Properties predicted by machine learning for possibly hypothetical materials (not first-principles results).

1. MnFeSbO6 in P-31c: ML-r2SCAN meta-GGA MFA critical temperature T_c 263 K
2. Cu2PF in #2: ML-r²SCAN+rVV10 lowest plasma frequency ω_p 1.79 eV